# Values estimated by a neural network for known or invented materials

- Y2Fe3Ir2B4 [Fmmm], (102) facet: ML-r2SCAN γ_surf 2.19 J/m²
- AgCd3Cu2O4(BO3)2 [P2_1/c], (11-3) facet: ML-r2SCAN+U γ_surf 0.91 J/m²
- RuPS [P21/c], (20-1) surface: ML-r2SCAN+rVV10 γ_surf 1.56 J/m²
- Sc2BC2 [I4/mmm], (110) facet: ML-r2SCAN+rVV10 γ_surf 1.50 J/m²